Estimates, from a fitted model

For each compound: ML-estimated volume per atom V₀ [Å³/atom]; ML-estimated shear modulus [GPa]
La6Sn3Br5 33.4, 19
B4CoH6S4 12.61, 12
BiBr4H6NO5 15.92, 6.8
Ga5Ru2 16.17, 69
K6Pb4Se13Zn2 29.3, 12
C4I2PdS2 24.3, 7.1
Cu2Ni3Se2 14.12, 37
Eu2Al3Ir 20.9, 43
PrCrRuO 16.01, 49
Br2Na2O11Rb2Te2 16.53, 20
TiMnSb2 21.3, 42
ScVF4 12.96, 37
Cl11CsSn5 28.9, 9
Ge2H12N4Ni3O7 8.65, 30
Ga4Se3 23.0, 25
CaO7Rb2V2 [P21/c] 17.21, 19
BrCl2Ge6H2NS2 [Pnma] 21.7, 10
TbCoPd [P4/nmm] 17.33, 38
Br3F6SbTe 23.0, 6.6
FeRbSe7V2 26.0, 10
NaZr2CuF11 13.98, 22
CsFeO8P2Zn 14.25, 34
AsC2F8NTe3 18.59, 6.0
F7GaK2Mn 14.44, 29